Surrogate-model predictions

| Compound | Symmetry | System | Theory | Remark | Result |
|---|---|---|---|---|---|
| C | Fd-3m | Cu_i interstitial beside a vacant C site | estimated HSE06 | - | binding energy of the pair in charge state -2 6.72 eV |
| wurtzite GaN | - | As_N substitutional defect directly beside the Hf_Ga substitutional defect | surrogate HSE06 | shallow levels aren't counted | +2/+1 level relative to the VBM 0.04 eV |
| m-ZrO2 | - | Y on Zr's site next to interstitial Ni | estimated HSE06 | - | fixed-charge binding energy (q = 0) 0.4 eV |
| polar orthorhombic HfO2 | - | 1NN complex of substitutional Lu on the Hf site with Cu at a site normally held by Hf | ML-estimated HSE06 | - | binding energy of the pair in charge state -4 -0.28 eV |
| 4H-SiC | - | Ge on the Si sublattice and one Cu atom in an interstitial position on neighbouring sites | ML-predicted HSE06 | - | charge-conserving binding energy for Ge_Si(0) + Cu_i(+1) → Ge_Si–Cu_i(+1) 0.09 eV |